Surrogate-model predictions

Crystal	Space group	System	Functional	Remark	Result
anatase TiO2	-	Ba–Co complex (Ba(Ti)–Co(i))	surrogate HSE	shallow levels aren't counted	transition level above valence band (+1/0) 1.65 eV
wurtzite GaN	-	Si–vacancy complex (Si(Ga)–V(N))	ML-predicted HSE	shallow levels aren't counted	transition level above valence band (+1/0) 2.63 eV
GaAs	F-43m	diffusion of the F(As)-V(As) complex, zinc-blende, singly negative	ML-estimated HSE	-	migration barrier 2.7 eV
hexagonal La2O3	-	Mn–F complex (Mn(La)–F(i))	estimated HSE	shallow levels aren't counted	transition level above valence band (-2/-3) 4.06 eV
m-ZrO2	-	Ba–Ga complex (Ba(Zr)–Ga(Zr))	ML-HSE	-	binding energy (positive if they attract) (between neutral defects) 1.72 eV
Si3N4	P63/m	diffusion of the C(N)-V(N) complex, β-phase, doubly negative	ML-predicted r²SCAN	-	migration barrier 4.52 eV
α-quartz SiO2	P3221	C–Fe complex (C(O)–Fe(Si))	ML-HSE	shallow levels aren't counted	transition level above valence band (+1/0) 3.63 eV
cubic Sc2O3	-	Nb–Ni complex (Nb(Sc)–Ni(i))	surrogate HSE	-	binding energy (positive if they attract) (Nb_Sc(-1) + Ni_i(0) → Nb_Sc–Ni_i(-1)) 0.84 eV
o-HfO2	Pca21	Mg–W complex (Mg(Hf)–W(Hf))	estimated HSE	shallow levels aren't counted	transition level above valence band (-1/-2) 3.9 eV
GeO2	P42/mnm	diffusion of the Fe(Ge)-V(Ge) complex, rutile, triply negative	estimated r²SCAN	-	migration barrier 2.9 eV
wurtzite AlN	-	As–Ga complex (As(N)–Ga(N))	estimated HSE	shallow levels aren't counted	transition level below conduction band (+1/0) 3.14 eV
Al2O3	C2/m	Lu migration by the interstitial mechanism, θ-phase, charge +3	ML-estimated HSE	-	migration barrier 1.52 eV
beta-Ga2O3	C2/m	Mo–vacancy complex (Mo(Ga)–V(O))	estimated HSE	shallow levels aren't counted	transition level below conduction band (+2/+1) 1.84 eV
ZnSe	F-43m	migration of the Hf interstitial, zinc-blende, net charge 0	ML-predicted HSE	-	migration barrier 1.39 eV
cassiterite (SnO2)	-	Br–Hf complex (Br(O)–Hf(Sn))	ML-predicted HSE	shallow levels aren't counted	transition level above valence band (+4/+3) 0.02 eV
c-In2O3	-	Cd–F complex (Cd(In)–F(O))	ML-estimated HSE	-	binding energy (positive if they attract) (Cd_In(0) + F_O(+1) → Cd_In–F_O(+1)) 0.38 eV
cubic Y2O3	-	Ta–H complex (Ta(Y)–H(i))	ML-HSE	shallow levels aren't counted	transition level above valence band (+1/0) 4.81 eV
ordered In0.5Ga0.5As	P-4m2	migration of the Ru interstitial, ordered zinc-blende, singly positive	estimated r²SCAN	-	migration barrier 0.51 eV
rhombohedral LaAlO3	-	Be–Sr complex (Be(Al)–Sr(Al))	ML-HSE	-	binding energy (positive if they attract) (Be_Al(0) + Sr_Al(+1) → Be_Al–Sr_Al(+1)) 1.25 eV
wurtzite ZnO	P63mc	Si–Cu complex (Si(O)–Cu(i))	estimated HSE	-	binding energy (positive if they attract) (Si_O(0) + Cu_i(+2) → Si_O–Cu_i(+2)) 0.8 eV
CaF2	Fm-3m	Zr migration by the vacancy mechanism, fluorite-type, on Ca's site, paired with a vacancy of Ca, charge 0	ML-HSE	-	migration barrier 2.91 eV
zinc-blende GaSb	F-43m	Si–Co complex (Si(Ga)–Co(i))	ML-estimated HSE	-	binding energy (positive if they attract) (Si_Ga(+1) + Co_i(+1) + 2 e⁻ → Si_Ga–Co_i(0)) -0.06 eV
SiC	F-43m	diffusion of the Nb(Si)-V(Si) complex, 3C, net charge 0	ML-predicted r²SCAN	-	migration barrier 5.06 eV
periclase (MgO)	-	In–Ni complex (In(Mg)–Ni(Mg))	estimated HSE	-	binding energy (positive if they attract) (between neutral defects) 1.29 eV